Estimates, from a fitted model

# ML-estimated energy of formation [eV/atom]; ML-estimated bulk modulus K [GPa]; ML-estimated thermal conductivity [W/(cm K)]; ML-estimated highest Raman-active frequency [wavenumbers]
LiSeCAs [Pnma] -0.06 17.8 0.0336 1400
Hf₀.₀₄Ta₀.₉₆C₀.₉₉₆ -0.75 343 0.463 620
Au₃W 0.27 197 0.238 170
RbTi₂ 0.16 21.9 0.089 260
antimony pentafluoride -2.26 14.2 0.0257 750
NaGeAsSe -0.52 29.7 0.0168 300
NbTeBr₃ -0.88 17.5 0.0085 290
trigonal LiBrO₃ [P3₁] -0.74 29.2 0.0146 830